## NiZn6 (Fm-3m)
ML-DFT (r2SCAN) results
imaginary dielectric function ε_2 (interband only) at 1 eV: 34.3

## YNiAuSi2 (I-4m2)
ML-DFT (r2SCAN) results
imaginary dielectric function ε_2 (interband only) at 1 eV: 23.5

## Zr3RuB7 (#63)
ML-DFT (r2SCAN) results
imaginary dielectric function ε_2 (interband only) at 1 eV: 31.8

## TiNb2Mo6 (#2)
ML-DFT (r2SCAN) results
imaginary dielectric function ε_2 (interband only) at 1 eV: 46.5

## Li2Ti3Pt2Au (#99)
ML-DFT (r2SCAN) results
imaginary dielectric function ε_2 (interband only) at 1 eV: 37.0

## Au5Sb4In (P4/mmm)
ML-DFT (r2SCAN) results
imaginary dielectric function ε_2 (interband only) at 1 eV: 31.6

## ThCu2Ga2 (#139)
ML-DFT (r2SCAN) results
imaginary dielectric function ε_2 (interband only) at 1 eV: 26.1

## Cr2CoPd (#139)
ML-DFT (r2SCAN) results
imaginary dielectric function ε_2 (interband only) at 1 eV: 37.6